- Pb3Sn on top of SiO2: ML-r2SCAN (remark: a learned potential made the glass; this method failed a lab check) effective work function (EWF) 3.96 eV